Within ML-r2SCAN+U and HSE06, Fr2UCl6 [Fm-3m] is found to have a birefringence of 0.01.

Within ML-r2SCAN and r2SCAN+rVV10, GdAgTe2 [P-421m] is found to have a birefringence of 0.12.

Within ML-r2SCAN and r2SCAN+rVV10, monoclinic Ba6Sn5Te8S8 [#4] is found to have a birefringence of 0.13.

monoclinic Zn3In2Ga4Te12 [#4] was studied in ML-r2SCAN and r2SCAN+rVV10, where its birefringence equals 0.06.

cubic Sc14WO24 [#215] was studied in ML-r2SCAN, of the electrons alone, at long wavelengths, where its birefringence equals 0.00.

Within ML-HSE06, monoclinic disodium hexatitanate (Na2Ti6O13) [#12] is found to have a birefringence of 0.19.

rhombohedral SrSn(SO4)3 [#161] was studied in ML-r2SCAN, where its birefringence equals 0.01.

rhombohedral Sr8Ca18HgO27 [#166] was studied in ML-HSE06, of the electrons alone, at long wavelengths, where its birefringence equals 0.01.

Within ML-r2SCAN, monoclinic strontium pyroniobate (Sr2Nb2O7) [#15] is found to have a birefringence of 0.07.

trigonal Li2MnSn3O8 [#159] was studied in ML-HSE06, on the structure from r2SCAN+U, of the electrons alone, at long wavelengths, where its birefringence equals 0.07.

Within ML-r2SCAN, hexagonal LuHSe [#187] is found to have a birefringence of 0.02.

monoclinic ZrSiTeSe6 [#4] was studied in ML-r2SCAN, of the electrons alone, at long wavelengths, where its birefringence equals 0.69.

orthorhombic K3CuMoRh2O9 [#62] was studied in ML-HSE06, where its birefringence equals 1.13.

orthorhombic Co3Mn2O8 [#35] was studied in ML-PBEsol+U, where its birefringence equals 0.50.

Within ML-r2SCAN, LiSr3TaO6 [R-3c] is found to have a birefringence of 0.02.

Mg2Cd2SSe3 [C2] was studied in ML-HSE06, where its birefringence equals 0.01.